Estimates for ideal, clean interfaces

Formula & Theory & Interfacial work of separation [J/m^2] \\
\hline
NbAu2 (10-11) on top of hexagonal Co (0001) & ML-estimated r2SCAN+rVV10 & 3.85 \\